B2 Ni5 Sc1 [Immm]
functional: ML-r²SCAN
shear modulus: 96 GPa